compound	symmetry	method	formation energy [eV/atom]
KF	Pm-3m	ML-r2SCAN+rVV10	-2.9